compound & method & remark & Young's modulus [GPa] \\
\hline
amorphous Ta47Se53 & ML-r2SCAN+rVV10 & a learned potential made the glass & 70 \\
amorphous Zr62Fe21Al17 & ML-r²SCAN & a learned potential made the glass; the modulus is about 15% above a fully relaxed glass's & 83 \\
melt-quenched amorphous Sn$_{0.47}$W$_{0.36}$Zn$_{0.17}$O$_{2.19}$ & ML-r2SCAN+rVV10 & a learned potential made the glass & 78 \\
amorphous Cu56Hf44 oxynitride with 38% N & ML-r2SCAN+rVV10 & a learned potential made the glass & 116 \\
melt-quenched amorphous W$_{0.73}$Al$_{0.18}$Ge$_{0.09}$O$_{2.64}$ & ML-r2SCAN+rVV10 & a learned potential made the glass & 40 \\
melt-quenched amorphous Ta$_{0.58}$Mg$_{0.42}$O$_{1.87}$ & ML-r2SCAN+rVV10 & a learned potential made the glass & 107 \\
amorphous Sn57Si29Zn14 oxide & ML-r2SCAN+rVV10 & a learned potential made the glass & 98 \\
amorphous Si53Sr35Ti12 oxide & ML-r2SCAN+rVV10 & a learned potential made the glass & 65 \\
melt-quenched amorphous Ti$_{0.56}$La$_{0.22}$Nb$_{0.22}$O$_2$ & ML-r2SCAN+rVV10 & a learned potential made the glass & 101 \\
melt-quenched amorphous Si$_{0.3}$Sb$_{0.63}$P$_{0.07}$ & ML-r2SCAN+rVV10 & a learned potential made the glass & 40 \\
melt-quenched amorphous Sn$_{0.48}$Sc$_{0.26}$Si$_{0.26}$O$_{1.87}$ & ML-r2SCAN+rVV10 & a learned potential made the glass & 108 \\
melt-quenched amorphous Hf$_{0.49}$Al$_{0.31}$Zr$_{0.2}$O$_{1.845}$ & ML-r2SCAN+rVV10 & a learned potential made the glass & 150 \\
amorphous Al64Si16Ga14Y6 oxide & ML-r2SCAN+rVV10 & a learned potential made the glass & 129 \\
a-Fe$_{0.48}$Cu$_{0.2}$Ta$_{0.11}$B$_{0.21}$ & ML-r²SCAN & a learned potential made the glass; the modulus is about 15% above a fully relaxed glass's & 158 \\
melt-quenched amorphous Ta$_{0.32}$B$_{0.68}$ & ML-r²SCAN & a learned potential made the glass; the modulus is about 15% above a fully relaxed glass's & 288 \\
melt-quenched amorphous Ga$_{0.06}$Te$_{0.74}$S$_{0.2}$ & ML-r2SCAN+rVV10 & a learned potential made the glass & 20 \\
melt-quenched amorphous Ca$_{0.67}$Al$_{0.33}$O$_{1.165}$ & ML-r2SCAN+rVV10 & a learned potential made the glass & 82 \\
melt-quenched amorphous In$_{0.17}$S$_{0.83}$ & ML-r2SCAN+rVV10 & a learned potential made the glass & 19 \\
melt-quenched amorphous Ta$_{0.48}$Al$_{0.45}$Sr$_{0.07}$O$_{1.945}$ & ML-r2SCAN+rVV10 & a learned potential made the glass & 103 \\
amorphous Si82Ti14Zn4 oxide & ML-r2SCAN+rVV10 & a learned potential made the glass & 62 \\
amorphous Nb79Pt21 at 3.311 g/cm³ & ML-r2SCAN+rVV10 & a learned potential made the glass & 258 \\
melt-quenched amorphous Fe$_{0.13}$Si$_{0.68}$O$_{0.05}$H$_{0.14}$ (mass density 2.165 g cm⁻³) & ML-r2SCAN+rVV10 & a learned potential made the glass & 101 \\
melt-quenched amorphous Ta$_{0.5}$Si$_{0.4}$Hf$_{0.1}$O$_{2.25}$ & ML-r2SCAN+rVV10 & a learned potential made the glass & 78 \\
a-Fe$_{0.8}$Ta$_{0.14}$P$_{0.06}$ & ML-r²SCAN & a learned potential made the glass; the modulus is about 15% above a fully relaxed glass's & 149 \\